Output of a DFT surrogate for materials that may not exist:

- Ga₀.₇₈Al₀.₂₂O₀.₄₄N₀.₇₁ glass: ML-r2SCAN+rVV10 (remark: a learned potential made the glass) Young's modulus 150 GPa
- non-crystalline Ni₄₈B₂₄Pt₂₃P₅: ML-r²SCAN (remark: a learned potential made the glass; the modulus is about 15% above a fully relaxed glass's) Young's modulus 123 GPa